ML-r2SCAN+U, with HSE06's ε∞ predicts that MoSi$_2$O$_7$ in Cccm has a static ε$_r$ of 5.65.
ML-r2SCAN+rVV10 with HSE06 band edges predicts that Pnma Ir2Si(010) on R3m GeTe(11-20) (remark: this method failed a lab check) has a barrier height Φ$_{Bn}$ of 0.63 eV.
ML-r2SCAN predicts that the (331) surface of EuRhF6 in Fm-3m has a specific surface energy of 0.66 J m-2.
ML-r2SCAN on a learned potential's paths gives Co vacancy (V$_{Co}$) diffusion in dicobalt phosphide in Pnma (path: the easiest) a diffusion barrier of 1.63 eV.